calcium iron oxide (CaFe2O6) in Pnma by ML-r2SCAN and HSE06 -> static dielectric constant ε_0 27.7
NaTmTi4Hg2O12 in Pnma by ML-r²SCAN -> static dielectric constant ε_0 123
CoNd6O4(VO4)4 in P-1 by ML-HSE06 -> static dielectric constant ε_0 14.3
C10H11BrO in P2_1 by ML-r2SCAN and r2SCAN+rVV10 -> static dielectric constant ε_0 3.72